compound & space group & theory & predicted energy gap [eV] \\
\hline
TlCuSe3 & C2/c & ML-hybrid DFT (HSE06) & 0.58 \\
CsRb2TaTe4 & Pnma & ML-hybrid DFT (HSE06) & 2.23 \\
Cs3NpU2SbS11 & P-3m1 & ML-hybrid DFT (HSE06) & 1.53 \\
C13H13N3O2S & P-1 & ML-hybrid DFT (HSE06) & 3.44 \\
Rb6CdCl8 & Fm-3m & ML-hybrid DFT (HSE06) & 5.41 \\
Na₂(SH)(SeH) & Pm & ML-hybrid DFT (HSE06) & 3.87 \\
Sr₂Al₄AsP₃ & P-4m2 & ML-hybrid DFT (HSE06) & 0.00 \\
LiPaCl6 & C2/m & ML-hybrid DFT (HSE06) & 4.02 \\
AlIrS₃ & Pnma & ML-hybrid DFT (HSE06) & 2.59 \\
Tl₂Al₄O₉ & Pbam & ML-G0W0 with spin-orbit coupling & 3.34 \\
Na4Ta(O2)3 & R3c & ML-hybrid DFT (HSE06) & 3.52 \\
TlCu₂GaS₄ & I-42m & ML-hybrid DFT (HSE06) & 0.63 \\
CdP₈Pb₂S₁₅ & P-42m & ML-hybrid DFT (HSE06) & 2.88 \\
Ba3Ga(AcO3)3 & R-3 & ML-hybrid DFT (HSE06) & 4.51 \\
CsYCd₄Ga₂Te₉ & P-1 & ML-HSEsol & 1.91 \\
Cs₃LaF₆ & P2/c & ML-GW (G₀W₀@r2SCAN) & 10.06 \\
La₆BO₆P₃ & Cmcm & ML-hybrid DFT (HSE06) & 1.40 \\
Na₂Sn₂Se₃ & Cm & an ML model of an optimally tuned hybrid with spin-orbit coupling & 1.58 \\
CaZn2W3O12 & R3 & ML-DD-r2SCANH with spin-orbit coupling & 5.69 \\
CaNb₂AgW₂O₁₁ & R3c & ML-hybrid DFT (HSE06) & 0.00 \\
BiPtS & P2₁3 & ML-hybrid DFT (HSE06) & 0.00 \\
CaZnTeS & P3m1 & ML-hybrid DFT (HSE06) & 2.47 \\
SnI4 & C2/m & ML-HSE06+D3 & 1.88 \\
LiSr₂IO₆ & I4/m & ML-DD-r2SCANH & 6.13 \\
Li₂LaLuGa₄O₁₀ & I-42m & ML-hybrid DFT (HSE06) & 4.67 \\
Ga₄Hg₄CdTe & P-4m2 & ML-hybrid DFT (HSE06) & 0.00 \\
ordered K₁.₅Li₀.₅S & R-3c & ML-hybrid DFT (HSE06) & 3.44 \\
SrSb₂O₆ & P2₁/m & ML-GW (G₀W₀@r2SCAN) & 5.17 \\
Ti7ZrO16 & P3112 & ML-GW (G₀W₀@r2SCAN) & 4.03 \\
BaTiAsF & P4/nmm & ML-hybrid DFT (HSE06) & 0.00 \\
GeSn9O20 & P2/m & ML-DD-RSH-CAM with spin-orbit coupling & 4.14 \\
RbScS2 & C2/c & ML-hybrid DFT (HSE06) & 3.54 \\